| Compound | Space group | Functional | Remark | Predicted E_gap [eV] |
|---|---|---|---|---|
| monoclinic calcium cobalt tungsten oxide Ca₂CoWO₆ | C2/m | ML-hybrid DFT (HSE06) | - | 3.26 |
| Na2LaNbO5 | P4/nmm | ML-hybrid DFT (HSE06) | - | 4.73 |
| orthorhombic intermetallic Sr₃Ir₃Zn | Cmcm | ML-hybrid DFT (HSE06) | - | 0.00 |
| Ca2SnGeTe4 | Cm | ML-hybrid DFT (HSE06) | - | 0.88 |
| Sn2OS | R-3 | ML-hybrid DFT (HSE06) | - | 1.61 |
| tetragonal TaP₂O₇ | P4/mcc | ML-hybrid DFT (HSE06) | - | 1.46 |
| triclinic Se₈H₂₄F₆N₇NiAs | P-1 | ML-hybrid DFT (HSE06) | - | 2.03 |
| orthorhombic calcium manganese hafnium oxide Ca₂₃MnHf₄O₃₂ | Cmmm | ML-hybrid DFT (HSE06) | - | 4.20 |
| tetragonal calcium cadmium zinc oxide Ca₃₀CdZnO₃₂ | P4/mmm | ML-DD-r²SCANH with spin-orbit coupling | - | 6.30 |
| hexagonal magnesium germanide Mg₂Ge | P-62m | ML-hybrid DFT (HSE06) | - | 0.00 |
| Ba3NiGe2Te6O21 | Ama2 | ML-hybrid DFT (HSE06) | - | 3.69 |
| orthorhombic rubidium gadolinium scandium oxide Rb₂GdScO₄ | Pnnm | ML-hybrid DFT (HSE06) | - | 4.77 |
| orthorhombic barium zirconium silicide Ba₂ZrSi₂ | Pbca | ML-hybrid DFT (HSE06) | - | 0.04 |
| rhombohedral Zn₂ScAsO₆ | R3 | ML-hybrid DFT (HSE06) | - | 4.60 |
| triclinic BiN₂S₄ | P-1 | ML-hybrid DFT (HSE06) | - | 1.97 |
| Si3Te2O | P-3m1 | ML-hybrid DFT (HSE06) | - | 0.00 |
| Sr2NdRuO6 | Pc | ML-hybrid DFT (HSE06) | 4f levels left out | 2.71 |
| orthorhombic cesium rubidium telluride CsRbTe₃ | Cmc2₁ | ML-hybrid DFT (HSE06) | - | 1.09 |
| Ba2SnTe4As5 | R-3m | ML-hybrid DFT (HSE06) | - | 0.00 |
| monoclinic cesium neptunium tin telluride Cs₂NpSnTe₄ | P2/m | ML-hybrid DFT (HSE06) | - | 0.51 |
| LiZn(IO3)3 | P-1 | ML-hybrid DFT (HSE06) | - | 4.86 |
| rhombohedral Be₃Zn₂Te₂Se₃ | R3m | ML-G0W0 with spin-orbit coupling | - | 2.75 |
| monoclinic magnesium scandium tantalum nitride Mg₂ScTa₃N₆ | C2/m | ML-hybrid DFT (HSE06) | - | 0.00 |
| orthorhombic calcium gallium oxide Ca₂Ga₂O₅ | Pbca | ML-hybrid DFT (HSE06) | - | 4.80 |